Neural-network predictions:

| Formula | Method | Remark | n-type Schottky barrier height [eV] |
|---|---|---|---|
| Cu3Au-type HfIr₃(100)/rhombohedral Sb₂Te₃(0001) contact | ML-r2SCAN+rVV10 with HSE06 band edges | this method failed a lab check | -0.09 |